Output of a DFT surrogate for possibly hypothetical materials (not first-principles results):

crystal, space group, case, method, remark, result
C12H9ClFNO3, "P-1, No. 2", -, ML-r2SCAN+SOC, -, conduction spin splitting coefficient α 0.0000 eV Å
HfVP3O12, "Pmn21, No. 31", -, ML-r2SCAN+SOC, -, valence spin splitting 0.01 meV
Ba4YZnRuMoO12, Pmmn, at 300 K, ML-r2SCAN+U, -, frequency below which heat is carried (50%) 60.4 cm-1
amorphous Ga0.97N0.03 (density 2.344 g/cm³), -, -, ML-r2SCAN with HSE06's shift, a learned potential made the glass; this method failed a lab check, refractive index at 633 nm 3.24
Zr2Ti2Si3Ge3O20, P1, -, ML-r²SCAN, -, volume 11.9 Å³ per atom
C5H4AlTaO3P, "P21/c, No. 14", -, ML-r2SCAN+rVV10, -, vibrational free energy (600 K) 80 meV/atom
(10-11)-oriented Hg5Nd3SrTe10 surface, "R-3m, No. 166", -, ML-r2SCAN+rVV10, -, tensile surface stress averaged over directions 0.27 N/m
BiLu2LiO6, "Pmn21, No. 31", -, ML-r²SCAN, -, strongest infrared line's intensity 918 km/mol
LaCr4S8, P-1, -, ML-r²SCAN, -, largest atomic moment 2.85 μB
TeO2, Pbca, N on Te's site, ML-r2SCAN+rVV10 with HSE06 band edges, further charges may be stable, transition level below conduction band (0/-1) 2.27 eV
C7H8N2O4, "P-1, No. 2", -, ML-r²SCAN, -, universal anisotropy index 6.1
PtIrAg2Co2Ti2, "I-4m2, No. 119", -, ML-r²SCAN, -, elastic constant (C12) 129 GPa
ZrRu2CO, C2/m, -, ML-r²SCAN, -, lowest plasma frequency 1.96 eV
SnAuTi2, "Pnnm, No. 58", -, ML-r²SCAN, -, interband ε2 (2 eV) 19.6
(100)-oriented MnTa5 surface, "P4/mmm, No. 123", -, ML-r²SCAN, -, tensile surface stress averaged over directions 2.60 N/m
GdC6N9, "C2/c, No. 15", -, ML-r²SCAN, -, predicted least direct gap slope with log volume -2.09 eV
Sn3PtNi2La3, "P-62m, No. 189", -, ML-r²SCAN, -, sunlight absorbed by an opaque piece 45.9 %
Al3CoPm2, "Cm, No. 8", -, ML-r²SCAN, -, absorption of a small sphere in water (400 to 700 nm) 14.4 μm²/μm³
Ta2PdNb5, "I4/mmm, No. 139", -, ML-r²SCAN, -, lowest plasmon 14.2 eV
In3PdCa2, "P63/mmc, No. 194", -, ML-r²SCAN, -, permittivity at 633 nm (ε2) 19.4
AlNi5Co2, "P4/mmm, No. 123", -, ML-r²SCAN, -, volume 11.0 Å³ per atom
TiRh2Mg, "P4/mmm, No. 123", -, ML-r²SCAN, -, volume 14.7 Å³ per atom
AuIrCr, "F-43m, No. 216", -, ML-r²SCAN, -, volume 15.6 Å³ per atom
CdB7, Imma, "(110) surface, from the bulk band edges", ML-HSE06, -, electron affinity 3.34 eV